formula  space group  functional  energy of formation [eV per atom]
Sn(OH)Cl (tin(II) hydroxide chloride)  C2/m  ML-r2SCAN+rVV10  -1.21
CuO2 (copper dioxide)  Cmce  ML-r2SCAN  -0.28
Ca4Sb2Se  Imm2  ML-r2SCAN+rVV10  -1.49
AlIrSrSi2  I-4m2  ML-r2SCAN  -0.62